A fitted model's guesses for possibly hypothetical materials (not calculations):

We ran ML-r²SCAN on Tb2AsTe in P63/mmc and found that its mean linear thermal expansion at 300 K is 11 ppm/K.
When Mn4OsC in P2 is calculated with ML-r²SCAN, quasi-harmonic to first order, the mean linear thermal expansion at 300 K by r2SCAN is 10 10⁻⁶/K.
When Hf4TaPN in Fm-3m is calculated with ML-r²SCAN, quasi-harmonic to first order, the mean linear thermal expansion at 300 K by r2SCAN is 7 10⁻⁶/K.
When Hf3Te2 in I4/mmm is calculated with ML-r²SCAN+rVV10, the mean linear thermal expansion at 300 K is 10 ppm/K.
When BaLaCoO4 in P2_12_12_1 is calculated with ML-r²SCAN, quasi-harmonic to first order, the mean linear thermal expansion at 300 K by r2SCAN is 13 10⁻⁶/K.
When Mg12Zn7Ga21Ag8 in C2/m is calculated with ML-r²SCAN, quasi-harmonic to first order, the mean linear thermal expansion at 300 K by r2SCAN is 20 10⁻⁶/K.
When Y2TiO5 in Pnma is calculated with ML-r²SCAN, the mean linear thermal expansion at 300 K is 7 ppm/K.
We ran ML-r²SCAN, quasi-harmonic to first order on CaPt2InSn in P21/m and found that its mean linear thermal expansion at 300 K by r2SCAN is 12 10⁻⁶/K.
When ordered In0.75Al0.25P in I-42m is calculated with ML-r²SCAN, the mean linear thermal expansion at 300 K is 5 ppm/K.
We ran ML-r²SCAN, quasi-harmonic to first order on YTa2C2 in C2/c and found that its mean linear thermal expansion at 300 K by r2SCAN is 5 10⁻⁶/K.
When Pt2Al3Si in R3m is calculated with ML-r²SCAN, quasi-harmonic to first order, the mean linear thermal expansion at 300 K by r2SCAN is 8 10⁻⁶/K.
We ran ML-r²SCAN+U on YSc2OsPt2O9 in Pc and found that its mean linear thermal expansion at 300 K is 5 ppm/K.
When ordered La2Sn0.5Ge0.5S5 in Pmm2 is calculated with ML-r²SCAN+rVV10, quasi-harmonic to first order, the mean linear thermal expansion at 300 K by r2SCAN is 11 10⁻⁶/K.
We ran ML-r²SCAN, quasi-harmonic to first order on Ba2Ca9Zn2CuPd2 in P3 and found that its mean linear thermal expansion at 300 K by r2SCAN is 17 10⁻⁶/K.
We ran ML-r²SCAN, quasi-harmonic to first order on ZrBi3N in P2/m and found that its mean linear thermal expansion at 300 K by r2SCAN is 14 10⁻⁶/K.
We ran ML-r²SCAN on Mg3N in P6_322 and found that its mean linear thermal expansion at 300 K is 15 ppm/K.
We ran ML-r²SCAN on Nb24SnPd7 in P-62m and found that its mean linear thermal expansion at 300 K is 7 ppm/K.
When Sr2AlSbO5 in P-1 is calculated with ML-r²SCAN, quasi-harmonic to first order, the mean linear thermal expansion at 300 K by r2SCAN is 11 10⁻⁶/K.
We ran ML-r²SCAN, quasi-harmonic to first order on NaTa6W7Sb2 in P4/mmm and found that its mean linear thermal expansion at 300 K by r2SCAN is 7 10⁻⁶/K.
When Nb3Co3AlSnSb in P-1 is calculated with ML-r²SCAN, quasi-harmonic to first order, the mean linear thermal expansion at 300 K by r2SCAN is 7 10⁻⁶/K.
When Ir3Ge in I4/mcm is calculated with ML-r²SCAN, the mean linear thermal expansion at 300 K is 8 ppm/K.
When monocalcium silicate (CaSiO3) in C2/c is calculated with ML-r²SCAN, the mean linear thermal expansion at 300 K is 12 ppm/K.
We ran ML-r²SCAN, quasi-harmonic to first order on NaLi2YBi2 in P-3m1 and found that its mean linear thermal expansion at 300 K by r2SCAN is 23 10⁻⁶/K.
When gallium orthoarsenate (GaAsO4) in Cmmm is calculated with ML-r²SCAN, quasi-harmonic to first order, the mean linear thermal expansion at 300 K by r2SCAN is 7 10⁻⁶/K.
We ran ML-r²SCAN, quasi-harmonic to first order on Fe4Ir3Al in P2_1/m and found that its mean linear thermal expansion at 300 K by r2SCAN is 9 10⁻⁶/K.
When HfSc2Ge2 in I4/mmm is calculated with ML-r²SCAN, the mean linear thermal expansion at 300 K is 10 ppm/K.
We ran ML-r²SCAN on Er3TaNb4N8 in P2/m and found that its mean linear thermal expansion at 300 K is 7 ppm/K.
We ran ML-r²SCAN+rVV10 on PtSe2 in P63/mmc and found that its mean linear thermal expansion at 300 K is 9 ppm/K.
When Sm3Si2B12 in Cmmm is calculated with ML-r²SCAN, quasi-harmonic to first order, the mean linear thermal expansion at 300 K by r2SCAN is 7 10⁻⁶/K.
We ran ML-r²SCAN on ZnCoAl4 in Pmma and found that its mean linear thermal expansion at 300 K is 13 ppm/K.
We ran ML-r²SCAN+rVV10, quasi-harmonic to first order on V4Te3 in R-3m and found that its mean linear thermal expansion at 300 K by r2SCAN is 13 10⁻⁶/K.
We ran ML-r²SCAN, quasi-harmonic to first order on YN in P-6m2 and found that its mean linear thermal expansion at 300 K by r2SCAN is 7 10⁻⁶/K.